Rough figures, taken from calculations and perturbed at random.

We consider Cd in W at 550 K, for which the approximate r2SCAN free energy of segregation to grain boundaries is about -1.30 eV.
If you need the free energy of segregation to grain boundaries for Ta in Al at 650 K, approximate r2SCAN gives about -0.29 eV.
The approximate r2SCAN prediction for the free energy of segregation to grain boundaries of bromine in aluminum at 550 K is about -1.75 eV.
In this work, the free energy of segregation to grain boundaries for bismuth in rhodium at 450 K at the approximate r2SCAN level is about -0.76 eV.
With the approximate r2SCAN functional, the free energy of segregation to grain boundaries for La in Ta at 650 K works out to -1.33 eV.
The value we adopt for the approximate r2SCAN free energy of segregation to grain boundaries of copper in platinum at 500 K is 0.23 eV.
Next is carbon in rhodium at 550 K, where approximate r2SCAN puts the free energy of segregation to grain boundaries at -0.72 eV.
For zirconium in aluminum at 450 K, the approximate r2SCAN free energy of segregation to grain boundaries is about -0.3 eV.
Evaluating the free energy of segregation to grain boundaries for molybdenum in rhodium at 500 K with approximate r2SCAN gives about -0.20 eV.
Entry for scandium in molybdenum at 500 K: approximate r2SCAN free energy of segregation to grain boundaries = -0.6 eV.
Based on approximate r2SCAN, the free energy of segregation to grain boundaries for oxygen in gold at 550 K is estimated at -0.37 eV.
For vanadium in silver at 600 K, the approximate r2SCAN free energy of segregation to grain boundaries is 0.26 eV.
